Values estimated by a neural network for known or invented materials (not first-principles results)

[ML-DFT-r2SCAN] trigonal Li₃C₁₂Te (space group P3̄m1, #164): intraband plasma frequency = 4.3 eV